Nb3N2 (space group C2/m) / ML-GGA-PBEsol / E_f -1.13 eV per atom